ML estimates.

* tetragonal Mn12Pr [I-4m2, No. 119]: ML-r2SCAN bandwidth of hyperbolic dispersion 0.000 eV
* monoclinic CuIn10Sr12Zn [C2, No. 5]: ML-r2SCAN bandwidth of hyperbolic dispersion 0.000 eV
* tetragonal AlIn2La [P4/mmm, No. 123]: ML-r2SCAN bandwidth of hyperbolic dispersion 0.000 eV
* orthorhombic Cd3Cu4Ge2Sc2Si3Y3 [Immm, No. 71]: ML-r2SCAN bandwidth of hyperbolic dispersion 0.000 eV
* monoclinic P2SSe3Y6 [C2/m, No. 12]: ML-r2SCAN bandwidth of hyperbolic dispersion 0.124 eV
* orthorhombic AlPd2Sc2 [Immm, No. 71]: ML-r2SCAN bandwidth of hyperbolic dispersion 0.000 eV
* monoclinic RuSiV2 [P21/m, No. 11]: ML-r2SCAN bandwidth of hyperbolic dispersion 0.000 eV
* tetragonal Al8GaK3 [I-4m2, No. 119]: ML-r2SCAN bandwidth of hyperbolic dispersion 0.037 eV
* monoclinic In5Pt3 [C2/m, No. 12]: ML-r2SCAN bandwidth of hyperbolic dispersion 0.000 eV
* Ag8GaAl4 [Amm2]: ML-r2SCAN bandwidth of hyperbolic dispersion 0.000 eV
* Zr5Rh4Pb8 [P-62m]: ML-r2SCAN bandwidth of hyperbolic dispersion 0.000 eV
* rhombohedral AlAu2P [R-3m, No. 166]: ML-r2SCAN bandwidth of hyperbolic dispersion 0.000 eV
* orthorhombic Cu4Ge4La3 [Immm, No. 71]: ML-r2SCAN bandwidth of hyperbolic dispersion 0.000 eV
* tetragonal Cu4MgRh2Ti [P4/mmm, No. 123]: ML-r2SCAN bandwidth of hyperbolic dispersion 0.000 eV
* Ba2AgBi2 [C2/m]: ML-r²SCAN+rVV10 bandwidth of hyperbolic dispersion 0.000 eV
* PdPt6Zn2 [C2/m]: ML-r2SCAN bandwidth of hyperbolic dispersion 0.000 eV